Surrogate-model predictions

orthorhombic Cu₃Sn(001) on top of rhombohedral Cs₂O(0001)
functional: surrogate r2SCAN+rVV10
remark: this method failed a lab check: work of separation
W_sep: 0.5 J m-2